Estimates, from a fitted model

# ML-estimated energy gap [eV]; ML-estimated bulk modulus B [GPa]
Na2PdO2: 1.7 72
Na3DySb2: 0.77 33.4
NaH2(BrO3)3 [P1]: 5.3 23.1
BaIn2SnSe6: 1.8 30.9
Ce0.9Sm0.1O1.9: 3.2 195
Na2Si2Hg3S7.92Ir0.08: 2.7 33.3
Te4Cu3TiAg: 0.9 45.1
Rb2Al2P2O9: 7.1 42.3
Sr3Sn2.08Bi0.92Se8: 1.3 39.0
triberyllium diphosphide: 1.6 98
Rb2BaPd2Se11: 1.3 21.4
PrCuAgTe3: 0.58 42.7
Pr0.7Sm0.3ScO3: 5.4 171
LaBiS3 [C2/m]: 1.0 58
GaCuHg2Se4: 0.56 56
Rb2MgGeTe4: 1.4 16.5
OsSb1.8As0.2: 0.31 136
GaAs0.9Bi0.1: 0.8 73
TlIn5S8: 2.0 47.5
Na3LaWCu2Se7: 1.3 35.9
Ga1.97Y0.03O3: 5.0 186
Ga2SnSi0.85Ge0.15S6: 2.4 31.3
Na3TiHO4: 4.5 48.0
SiS0.23Te1.77: 1.4 16.4